Properties predicted by machine learning for known or invented materials (not first-principles results):

With ML-r²SCAN, we obtain for a neutral oxygen monovacancy (V_O) in ZrPbO4 (I41md, tetragonal) (O-rich) an E_form of 2.30 eV.
With ML-r²SCAN, we obtain for Ni2PtGe (I4/mmm) an E_f of -0.24 eV per atom.
Calculations on vanadium pentoxide (001) on tungsten disulfide (0001) with ML-r2SCAN+rVV10 (remark: this method failed a lab check) yield a W_sep of 0.28 J/m^2.
With an ML model of a dielectric-dependent hybrid + SOC, we obtain for the Ba0.5Ca0.5Zr0.25Ti0.75O3/La0.5Bi0.5ScO3 interface, (001) orientation, at the in-plane lattice constant of LaInO3 (remark: this method failed a lab check) a valence band step from the second layer to the first layer of -0.64 eV.
With ML-r2SCAN+U, we obtain for Pt3NiCdO8 (R-3m, rhombohedral) a CBM effective mass of 1.06 m0.
Calculations on N8H9BrOCr (P-1) with ML-r2SCAN+rVV10 yield a hole eff. mass of 12.0 m0.
With ML-r2SCAN+rVV10, we obtain for Sn2PuBr6 (C2/m) a hole eff. mass of 3.4 m0.
With ML-r²SCAN, we obtain for the interface between Ir3Ta and hafnium silicate (remark: a learned potential made the glass; this method failed a lab check) an eWF of 4.73 eV.
Calculations on amorphous SiO2/HfO2 with an oxide layer of Ac, at 3.6×10¹⁴ cations/cm² with ML-r²SCAN (remark: a learned potential made the glass; this method failed a lab check; the HfO2 is largely crystalline) yield a Vth shift of -0.599 V.
Calculations on the (001) face of Al4CoPtNa2Ge2 (I4/mmm, tetragonal) with ML-PBEsol yield an E_vac − EF of 2.31 eV.
Calculations on FeTlFr2F6 (Fm-3m, cubic) with ML-r2SCAN+U yield a hole eff. mass of 1.22 m0.
With ML-r²SCAN, we obtain for Bi2Sn2ScLi2Sb (P4mm, tetragonal) a ħω_p of 4.79 eV.
With ML-HSE06, we obtain for Rh3AlW2 (P4mm, tetragonal) an estimated energy band gap of 0.00 eV.
With an ML model of the study of a defect (r2SCAN, against HSE06's band edges, with one trapped carrier's self-interaction removed), we obtain for a copper interstitial (Cu_i) in Ti3Mg2O8 (P63mc, hexagonal) (remark: further charges may be stable) a defect formation energy E_f (EF at midgap, most favorable chemical potentials) of -0.28 eV.
With ML-r2SCAN+rVV10, we obtain for PtRhSbTeAs2 (P21, monoclinic) an estimated energy band gap of 0.14 eV.
With ML-r2SCAN with HSE06's shift, we obtain for a-Zr31Te69 (remark: a learned potential made the glass; this method failed a lab check) an estimated optical band gap (Tauc) of 1.20 eV.